A fitted model's guesses.

Q: What does ML-DFT-r2SCAN give for a-SiYTaON (18.9 at.% Si, 13.6 at.% Y, 5.3 at.% Ta, 44.2 at.% O and 18.1 at.% N) (remark: a learned potential made the glass)?
A: The estimated energy gap including band tails is 3.08 eV.

Q: What does ML-DFT-HSE06 give for a-SiScON (20.2 at.% Si, 20.2 at.% Sc, 37.6 at.% O and 22.1 at.% N) (remark: a learned potential made the glass)?
A: The estimated energy gap including band tails is 4.11 eV.